ML-r²SCAN gives the (01-15) surface of Zn4O (R-3m) a surface energy of 0.5 J/m2.
ML-r2SCAN+rVV10 predicts that B₂O₃ glass (remark: a learned potential made the glass) has a Young's modulus of 35 GPa.
ML-r2SCAN+rVV10 with HSE06 band edges predicts that a monoclinic HfSe₃(101)/cubic SrN₂O₆(110) stack has a valence offset (film less substrate) of 4.2 eV.
ML-r²SCAN predicts that VReFeSi (Pmmn) has a plasma frequency of 2.1 eV.
ML-r²SCAN gives Tb4Ti2Sb (C2/m) a bulk modulus of 58 GPa.
ML-r2SCAN+rVV10 predicts that Cr(110) on SrSnO3(001) (orthorhombic perovskite structure) (remark: this method failed a lab check) has a work of separation of 3.3 J/m².
ML-r2SCAN+rVV10 gives bilayer InSe (remark: this method failed a lab check) a work of separation of 0.24 J/m².
ML-r²SCAN predicts that YLa₂C (P-3m1) has a shear modulus of 18 GPa.
ML-r²SCAN gives the (111) In₃ZnMg₃ surface (Cmmm) an adsorption energy of F by r2SCAN of -1.9 eV.
ML-r²SCAN predicts that Sr2Ru12P7 (P-6) has an estimated band gap of 0.0 eV.
ML-r2SCAN+rVV10 with HSE06 band edges gives As replacing Ge in MgGeTe₂ (R-3m) (defect formation energy minimized over growth conditions) (remark: further charges may be stable) a formation energy with Fermi level in mid gap of 0.5 eV.
ML-r²SCAN predicts that the (11-22) Hf₅Ge₃N surface (P6₃/mcm) has a surface energy of 1.8 J/m2.
ML-r2SCAN+rVV10 predicts that Bi₂O₃-ZrO₂ glass (30.5 mol% ZrO₂, balance Bi₂O₃) (remark: a learned potential made the glass) has a formation energy of -1.8 eV/atom.
an ML model of an optimally tuned hybrid with spin-orbit coupling predicts that Bi₅V₃Ti₃Sr₂O₂₄ (C2) has an estimated band gap of 3.2 eV.
ML-r²SCAN gives IrRhNdLaO₆ (Cm) a shear modulus of 64 GPa.
ML-r2SCAN+rVV10 predicts that hexagonal Ho(0001) deposited on orthorhombic KCuO₂(010) (remark: this method failed a lab check) has a work of separation of 2.9 J/m².
ML-r2SCAN+rVV10 predicts that amorphous Al83Zr17 oxide (remark: a learned potential made the glass) has a Young's modulus of 155 GPa.
ML-RPBE gives the (110) InAg₂Mg surface (Fm-3m) an adsorption energy of O by RPBE of 0.3 eV.
ML-r²SCAN predicts that the (0001) Ga₂Pt₂ZrCa surface (P-3m1) has a work function of 2.1 eV.
ML-r²SCAN predicts that Fe₃₉P₃₄Co₂₇ glass (remark: a learned potential made the glass) has a density of 7.0 g/cm³.
ML-r²SCAN predicts that the (100) TaNiLiO₄ surface (P4₃22) has a surface energy of 1.2 J/m2.
ML-r2SCAN+rVV10 with HSE06 band edges predicts that Se on H's site in Ce2H2TeSe (P-3m1) (remark: further charges may be stable) has a transition level above valence band (+1/0) of 1.2 eV.
ML-r²SCAN predicts that Co₇₄Fe₁₇P₉ glass (remark: a learned potential made the glass) has a formation energy of 0.0 eV/atom.
ML-r²SCAN gives Hf₅P₄ (C2/m) a formation energy of -1.2 eV/atom.
ML-r2SCAN+rVV10 gives a dilute P solute in elemental antimony (Sb) (R-3m) a heat of solution from its element of 0.4 eV.
ML-r2SCAN+rVV10 with HSE06 band edges gives V on Al's site in Al4As3P (Pmm2) (in the growth that favours it most) (remark: further charges may be stable) a formation energy with Fermi level in mid gap of 1.5 eV.
ML-HSE predicts that Fe₃PSe₂Te₂ (Pmn2₁) has an estimated band gap of 0.0 eV.
ML-r2SCAN+U+rVV10 gives CoH2Br2 (Pmna) a hole mass of 2.2 m_e.
ML-r²SCAN gives LaC (P63mc) a mean linear thermal expansion at 300 K of 7 ppm/K.
ML-r²SCAN predicts that K2Sr3Si8 (P-4) has a formation energy of -0.3 eV/atom.
ML-r²SCAN predicts that Lu on GaP(001) has an interface energy of -3.1 J/m².
ML-r²SCAN predicts that HgNaF₄ (Cmmm) has a hole mass of 7 m_e.